{"formula": "NaSb0.25Ta0.75O3/CaSnO3 interface, strained to LaAlO3 (001)", "xc": "an ML model of a dielectric-dependent hybrid + spin-orbit coupling", "remark": "this method failed a lab check", "valence band offset of NaTa0.75Sb0.25O3 with respect to CaSnO3 [eV]": 0.1}
{"formula": "PbSnO3/Pb0.5Ba0.5ZrO3 interface, strained to PbSnO3 (001)", "xc": "an ML model of a dielectric-dependent hybrid + spin-orbit coupling", "remark": "this method failed a lab check", "valence band offset of PbSnO3 with respect to Ba0.5Pb0.5ZrO3 [eV]": 0.0}
{"formula": "Ca0.5Sr0.5SnO3/Ag0.5K0.5TaO3 interface, strained to LaAl0.75Sc0.25O3 (001)", "xc": "an ML model of a dielectric-dependent hybrid + spin-orbit coupling", "remark": "this method failed a lab check", "valence band offset of Sr0.5Ca0.5SnO3 with respect to K0.5Ag0.5TaO3 [eV]": -1.1}
{"formula": "K0.5Ag0.5NbO3/SrHf0.5Sn0.5O3 on BiScO3(001)", "xc": "an ML model of a dielectric-dependent hybrid + spin-orbit coupling", "remark": "this method failed a lab check", "valence band offset of K0.5Ag0.5NbO3 with respect to SrHf0.5Sn0.5O3 [eV]": 1.0}
{"formula": "SrGe0.25Zr0.75O3/PbTiO3 interface, strained to CaHf0.25Ti0.75O3 (001)", "xc": "an ML model of a dielectric-dependent hybrid + spin-orbit coupling", "remark": "this method failed a lab check", "valence band offset of SrZr0.75Ge0.25O3 with respect to PbTiO3 [eV]": -1.7}
{"formula": "Ca0.5Pb0.5Zr0.5Ge0.5O3/NaSbO3 interface, strained to KSbO3 (001)", "xc": "an ML model of a dielectric-dependent hybrid + spin-orbit coupling", "remark": "this method failed a lab check", "valence band offset of Ca0.5Pb0.5Zr0.5Ge0.5O3 with respect to NaSbO3 [eV]": 1.7}
{"formula": "CaSn0.5Ti0.5O3/BiAl0.25Sc0.75O3 on SrTiO3(001)", "xc": "an ML model of a dielectric-dependent hybrid + spin-orbit coupling", "remark": "this method failed a lab check", "valence band offset of CaSn0.5Ti0.5O3 with respect to BiAl0.25Sc0.75O3 [eV]": -1.5}
{"formula": "Sr0.5Pb0.5Sn0.75Ti0.25O3/LaIn0.25Al0.75O3 interface, strained to KNbO3 (001)", "xc": "an ML model of a dielectric-dependent hybrid + spin-orbit coupling", "remark": "this method failed a lab check", "valence band offset of Sr0.5Pb0.5Sn0.75Ti0.25O3 with respect to LaAl0.75In0.25O3 [eV]": 0.7}
{"formula": "PbHfO3/CaSnO3 interface, strained to BaTiO3 (001)", "xc": "an ML model of a dielectric-dependent hybrid + spin-orbit coupling", "remark": "this method failed a lab check", "valence band offset of PbHfO3 with respect to CaSnO3 [eV]": 1.5}
{"formula": "PbTiO3/Sr0.5Ba0.5HfO3 interface, strained to SrTiO3 (001)", "xc": "an ML model of a dielectric-dependent hybrid + spin-orbit coupling", "remark": "this method failed a lab check", "valence band offset of PbTiO3 with respect to Ba0.5Sr0.5HfO3 [eV]": 1.5}
{"formula": "β-Ga0.75Al1.25O3/β-Al1.5In0.25Ga0.25O3 interface, strained to β-Al0.25Ga1.75O3 (−201)", "xc": "an ML model of a dielectric-dependent hybrid + spin-orbit coupling", "remark": "this method failed a lab check", "valence band offset of β-Al1.25Ga0.75O3 with respect to β-Al1.5In0.25Ga0.25O3 [eV]": -0.1}
{"formula": "BaZrO3/Ba0.5Sr0.5Zr0.75Sn0.25O3 on LaInO3(001)", "xc": "an ML model of a dielectric-dependent hybrid + spin-orbit coupling", "remark": "this method failed a lab check", "valence band offset of BaZrO3 with respect to Ba0.5Sr0.5Zr0.75Sn0.25O3 [eV]": 0.1}
{"formula": "β-Ga2O3/β-Al0.25Ga1.75O3 on β-Al0.25In0.25Ga1.5O3(001)", "xc": "an ML model of a dielectric-dependent hybrid + spin-orbit coupling", "remark": "this method failed a lab check", "valence band offset of β-Ga2O3 with respect to β-Al0.25Ga1.75O3 [eV]": 0.0}
{"formula": "β-Al0.5In0.25Ga1.25O3/β-Ga1.5Al0.5O3 interface, strained to β-AlGaO3 (010)", "xc": "an ML model of a dielectric-dependent hybrid + spin-orbit coupling", "remark": "this method failed a lab check", "valence band offset of β-Al0.5In0.25Ga1.25O3 with respect to β-Al0.5Ga1.5O3 [eV]": 0.1}
{"formula": "β-Ga0.75Al1.25O3/β-Ga0.5Al1.5O3 interface, strained to β-Al0.5Ga1.5O3 (−201)", "xc": "an ML model of a dielectric-dependent hybrid + spin-orbit coupling", "remark": "this method failed a lab check", "valence band offset of β-Al1.25Ga0.75O3 with respect to β-Al1.5Ga0.5O3 [eV]": 0.1}
{"formula": "β-Al1.25In0.25Ga0.5O3/β-Al1.5In0.25Ga0.25O3 interface, strained to β-Al1.5In0.25Ga0.25O3 (010)", "xc": "an ML model of a dielectric-dependent hybrid + spin-orbit coupling", "remark": "this method failed a lab check", "valence band offset of β-Al1.25In0.25Ga0.5O3 with respect to β-Al1.5In0.25Ga0.25O3 [eV]": 0.1}